ML estimates (not calculations)

Task: estimate the ML-DFT (r2SCAN) result for LaAgMo2O8 (space group C2/m).
Answer: energy of formation -2.3 eV per atom

Task: estimate the ML-HSE06 + SOC result for the Ge₁₋ₓSnₓ (x = 0.0625)/In₀.₇₅Ga₀.₂₅As₀.₁₈₇₅P₀.₈₁₂₅ interface on Si(001) (remark: this method failed a lab check).
Answer: hole barrier from the first layer into the second 0.9 eV

Task: estimate the ML-r2SCAN+rVV10 result for Hf(0001) on In2O3(110) (bixbyite structure) (remark: this method failed a lab check).
Answer: work of separation 4.0 J/m²

Task: estimate the ML-PBE0 result for Ca₁₆Zr₁₅TeO₄₈ (space group P1).
Answer: predicted band gap 4.5 eV